InYS$_{3}$ (space group Pm) was studied in ML-r2SCAN and r2SCAN+rVV10, where its birefringence equals 0.19. Within ML-r2SCAN+U shifted to the HSE06 gap, B$_{2}$FeAlO$_{6}$ (space group P2$_{1}$/c) is found to have a n(589 nm) of 1.9. C$_{20}$H$_{20}$S$_{4}$Sn (space group I-4) was studied in ML-r2SCAN+rVV10, where its predicted derivative of the band gap with respect to ln V equals 0.3 eV. Within ML-r2SCAN, InPd$_{2}$Y$_{2}$ (space group Cmmm) is found to have an imaginary part of the dielectric function at 633 nm of 13. CoMnYC$_{2}$ (space group I-4m2) was studied in ML-r2SCAN, where its VLT (10 nm film) equals 29 %. InZrLa (space group P6$_{3}$/mmc) was studied in ML-r2SCAN, where its lowest principal unscreened plasma frequency equals 2.1 eV. Within ML-r2SCAN+rVV10, Pb$_{2}$Cs$_{3}$Br$_{9}$ (space group P-3m1) is found to have a reflectivity at 650 nm of 9 %. Within ML-r2SCAN, Si3B2 (space group Imm2) is found to have an imaginary dielectric function ε$_{2}$ (interband only) at 1 eV of 2.5. Cr$_{3}$V$_{5}$Nb$_{10}$Zr$_{12}$ (space group P6$_{3}$/mmc) was studied in ML-r2SCAN, where its N(E$_{F}$) with SOC equals 1.0 per eV per atom. AgZrScP$_{2}$ (space group I-4m2) was studied in ML-r2SCAN, where its lowest principal unscreened plasma frequency equals 2.5 eV. strontium orthosilicate (space group C2/m) was studied in ML-r2SCAN, where its total magnetic moment per atom equals 0.00 μB/atom. Within ML-r2SCAN, Sr3V2O8 (space group R-3m) is found to have a highest phonon frequency ω$_{max}$ of 939 1/cm.